Machine-learning estimates, not calculations

Calculations on Na on Hf's site next to interstitial H in monoclinic HfO2 [P21/c] with ML-HSE06 yield a binding energy (> 0 is attractive) for Fermi level at the host's own trapped hole's level of -0.07 eV. Calculations on a Mg–O defect pair (Mg(Zr)–O(i)) in m-ZrO2 with ML-HSE06 (remark: shallow levels aren't counted) yield a (+1/0) defect level above the top of the valence band of 1 eV. Calculations on a Ga–H defect pair (Ga(Si)–H(i)) in low quartz (SiO2) with surrogate HSE06 yield a binding energy (> 0 is attractive) for Fermi level in the middle of the gap of 1.81 eV. Calculations on Cd migration by the interstitial mechanism in SiC [P63mc] (4H, charge +2) with ML-HSE06 yield a migration barrier of 1.32 eV.